Estimates, from a fitted model

For each compound: ML-estimated highest zone-centre phonon frequency [cm-1]; ML-estimated bulk modulus K [GPa]; ML-estimated heat conductivity [W/mK]
K2Nd2Te3O10: 736, 42.2, 1.22
Co3Se2 (R32): 282, 100, 2.67
TlAlBr4: 367, 10.9, 0.411
KTlF3: 444, 33.8, 1.27
Cs2Al2Cu3F14: 710, 37.9, 1.59
NaErF4 (I4_1/a): 436, 74, 4.12
Cr2Cu5Se2O12: 860, 71, 2.02
ZrC12: 1639, 186, 57
Ti3Zn3O: 488, 149, 6.1
Be0.83Zn0.17Se: 569, 83, 15.5
CaTiSi2O7: 1075, 130, 3.42
Ba0.89Ca0.11Fe2Se3: 299, 33.2, 1.44
ZnAg4P2: 300, 76, 13.7
Ho1.8Lu0.2O3: 616, 150, 6.6
Zn2CdN2 (I-42d): 523, 128, 5.6
K2NiW2O8: 965, 55, 2.02
Sc0.99Ce0.01B2 (P6/mmm): 783, 196, 76
Ga5C3N: 891, 143, 7.6
O4Cl2: 1111, 10.0, 2.91
KAuN2: 1450, 25.2, 2.83
Cs3Ag3Pb2C8N10: 2109, 19.1, 0.72
MgBi: 188, 35.3, 16.2
BaH4Ca2(BrO2)2: 2849, 34.6, 1.89
MoO6OsCa2 (R-3): 765, 170, 3.15
Dy4SnPt2S12: 373, 74, 1.61
Cu2NiSnS4: 357, 72, 2.79
Rb2FeGeSe4: 301, 22.1, 1.00
CsNaWS4: 493, 14.3, 1.00
Mg2IN: 535, 66, 3.50
CrCl2.4Br0.6: 372, 20.7, 1.66
Ba2LuLaO6 (R-3): 689, 108, 2.05
ScSbTeSe2: 257, 38.1, 1.07